# ML estimates

With ML-r2SCAN, we obtain for Y6OsO12 (space group R-3) (at 300 K) a 90% thermal conductivity accumulation frequency of 164 1/cm.
With ML-r2SCAN+U, we obtain for Ca5MnS6 (space group No. 12) (at a temperature of 300 K) a 90% thermal conductivity accumulation frequency of 201 1/cm.
Calculations on Mg2TeAs4 (space group No. 62) (at a temperature of 300 K) with ML-r2SCAN yield a 90% thermal conductivity accumulation frequency of 93 1/cm.
With ML-r2SCAN, we obtain for Al2Ge3N5 (space group No. 14) (at a temperature of 300 K) a 90% thermal conductivity accumulation frequency of 204 1/cm.
Calculations on Be2LaAlS5 (space group No. 36) (at a temperature of 300 K) with ML-r2SCAN+rVV10 yield a 90% thermal conductivity accumulation frequency of 206 1/cm.
With ML-r2SCAN+U, we obtain for K6In3Co5Ge3O17 (space group P4122) (at 300 K) a 90% thermal conductivity accumulation frequency of 172 1/cm.
Calculations on Mg2MnHfO6 (space group No. 146) (at a temperature of 300 K) with ML-r2SCAN+U yield a 90% thermal conductivity accumulation frequency of 170 1/cm.
With ML-r2SCAN, we obtain for Nd2InN3 (space group Pnma) (at 300 K) a 90% thermal conductivity accumulation frequency of 189 1/cm.
With ML-r2SCAN, we obtain for Bi3YSc4O12 (space group No. 6) (at a temperature of 300 K) a 90% thermal conductivity accumulation frequency of 259 1/cm.
With ML-r2SCAN, we obtain for Rb2PbO3 (space group Pnma) (at 300 K) a 90% thermal conductivity accumulation frequency of 259 1/cm.
With ML-r2SCAN+U, we obtain for CaV2O(AsO4)2 (space group No. 62) (at a temperature of 300 K) a 90% thermal conductivity accumulation frequency of 353 1/cm.
Calculations on NaAgZrS3 (space group No. 11) (at a temperature of 300 K) with ML-r2SCAN yield a 90% thermal conductivity accumulation frequency of 176 1/cm.
Calculations on CaBiO(VO4) (space group R-3c) (at 300 K) with ML-r2SCAN yield a 90% thermal conductivity accumulation frequency of 296 1/cm.
Calculations on NaAgI2 (space group No. 160) (at a temperature of 300 K) with ML-r2SCAN+rVV10 yield a 90% thermal conductivity accumulation frequency of 61.6 1/cm.
Calculations on Ba3SrMg3Ge2O11 (space group C2) (at 300 K) with ML-r2SCAN yield a 90% thermal conductivity accumulation frequency of 263 1/cm.
Calculations on Sr2Mn2OSe2Cl2 (space group No. 139) (at a temperature of 300 K) with ML-r2SCAN yield a 90% thermal conductivity accumulation frequency of 238 1/cm.
With ML-r2SCAN, we obtain for Rb6YLuF12 (space group No. 9) (at a temperature of 300 K) a 90% thermal conductivity accumulation frequency of 107 1/cm.
Calculations on perovskite DyGaO3 (at a temperature of 300 K) with ML-r2SCAN+U yield a 90% thermal conductivity accumulation frequency of 228 1/cm.
Calculations on KSrCeSbO6 (space group No. 216) (at a temperature of 300 K) with ML-r2SCAN yield a 90% thermal conductivity accumulation frequency of 336 1/cm.
Calculations on Y2Ag2SeTe3 (space group P21/c) (at 300 K) with ML-r2SCAN yield a 90% thermal conductivity accumulation frequency of 98 1/cm.
With ML-r2SCAN, we obtain for Na4Li3Ge3O12 (space group No. 218) (at a temperature of 300 K) a 90% thermal conductivity accumulation frequency of 128 1/cm.
With ML-r2SCAN+rVV10, we obtain for Sr6OSe5 (space group No. 12) (at a temperature of 300 K) a 90% thermal conductivity accumulation frequency of 110 1/cm.
With ML-r2SCAN+U, we obtain for Ba3Sn2MoO9 (space group No. 12) (at a temperature of 300 K) a 90% thermal conductivity accumulation frequency of 232 1/cm.
Calculations on Ge(NO4)F (space group No. 2) (at a temperature of 300 K) with ML-r2SCAN+U yield a 90% thermal conductivity accumulation frequency of 225 1/cm.